tin (Sn) (Im$\bar{3}$m); ML-DFT-r2SCAN; free-carrier plasma frequency: 9.91 eV